Within ML-r2SCAN + spin-orbit coupling, rhombohedral I12RhY7 (space group No. 148) is found to have a valence spin splitting coefficient α of 0.0000 eV Å.
Within ML-r²SCAN, rhombohedral Fe7Mn3Zn2 (space group No. 166) is found to have a spin polarisation of current of 73 %.
Within ML-r2SCAN+rVV10, triclinic Al7ClH14InN10O6 (space group No. 2) is found to have a hole density of states mass of 6.9 m_e.
a hexagonal Zr (10-11)/D8m W5Si3 (101) stack was studied in ML-r2SCAN+rVV10, where its shortest distance across equals 2.62 Å.
Within ML-r2SCAN+rVV10 with HSE06 band edges, Fm-3m CoSi2(110) on R-3m RbDyO2(10-14) (remark: this method failed a lab check; 4f levels left out) is found to have a hole barrier of 2.73 eV.
tetragonal AuNiPd4 (space group No. 123) was studied in ML-r²SCAN, where its interband ε2 (0.5 eV) equals 76.
Within ML-r²SCAN, Sr3Y4Ti8Mn3N16 (space group Cmcm) is found to have a resistivity times mean free path of 51.5 ×10⁻¹⁶ Ω m².
InCrN3 (space group P-1) was studied in ML-r2SCAN and HSE06, where its refractive index equals 2.90.